Please note that all values here are machine-learned estimates of the indicated method's results, not actual calculations or measurements. Some random noise has been added.

Within the ML-estimated hybrid DFT (HSE06) approximation, the E_b (energy cost of separating the pair) for neutral defects for Si on As's site next to interstitial Pd in CuAu-I ordered InGaAs2 (P-4m2, an ordered alloy) takes the value 0.4 eV.
The table lists the ML-estimated hybrid DFT (HSE06) E_bind (energy released on pairing) for neutral pair from neutral constituents for a vacancy of Al next to As on N's site in wurtzite AlN (P63mc) as 5.2 eV.
Going by ML-estimated hybrid DFT (HSE06), the binding energy (positive if they attract) (between neutral defects) for the Y_Ga-H_O complex in beta-gallium(III) oxide should be 0.1 eV.
Method: ML-estimated hybrid DFT (HSE06); property: pair binding energy (positive means attraction) for neutral defects; structure: the Co-Bi pair (Co_i–Bi_Hf) in monoclinic HfO2 (P21/c); value: 1.8 eV.
Question: For a single P atom replacing S directly beside one Bi atom in place of a host S atom in WS2 monolayer, what is the complex binding energy (sum of the two neutral formation energies minus that of the neutral pair) in ML-estimated hybrid DFT (HSE06)? Answer: about 0.93 eV.
According to ML-estimated hybrid DFT (HSE06), the pair binding energy (isolated defects minus complex) for neutral defects for the Y–As complex (Y<sub>Si</sub>–As<sub>N</sub>) in β-silicon nitride equals 2.4 eV.
The table lists the ML-estimated hybrid DFT (HSE06) binding energy (positive if they attract) (between neutral defects) for a Cd atom occupying an Al lattice site adjacent to a Ru atom occupying an Al lattice site in zinc-blende AlAs as 0.7 eV.
Note that the ML-estimated hybrid DFT (HSE06) binding energy (positive if they attract) (between neutral defects) for Ga-site Na complexed with interstitial F (Na_Ga–F_i) in wurtzite GaN (P63mc) is 0.9 eV.
Density functional theory with ML-estimated hybrid DFT (HSE06) puts the binding energy E_b for neutral pair from neutral constituents (positive = bound) for interstitial Na next to interstitial Nb in alpha-quartz GeO2 (P3121) at 1.3 eV.
ML-estimated hybrid DFT (HSE06) predicts the association energy (neutral pair from neutral constituents, positive = bound) for a vacancy of W next to interstitial Hf in 2H-WSe2 (P63/mmc) to be 5.61 eV.
Here the Eb for neutral defects (> 0 is attractive) for an As_Al-W_Al pair in theta-aluminium oxide is given by ML-estimated hybrid DFT (HSE06) as 1.5 eV.
The complex binding energy (neutral defects, energy released on pairing) that ML-estimated hybrid DFT (HSE06) assigns to a pair made of a substitutional F impurity at the S site and a substitutional Sb impurity at the S site in cubic ZnS is 2.2 eV.
[ML-estimated hybrid DFT (HSE06)] The binding energy Eb (positive means attraction) for neutral pair from neutral constituents for a defect pair of a selenium dopant on an arsenic site and a palladium dopant on a boron site in zinc blende BAs is about 1.4 eV.
The ML-estimated hybrid DFT (HSE06) result for the binding energy (positive if they attract) (between neutral defects) of a defect pair of an arsenic-on-gallium substitution and a titanium interstitial defect in indium gallium zinc oxide (InGaZnO4) (P2/m, ordered mixed crystal) is 1.4 eV.
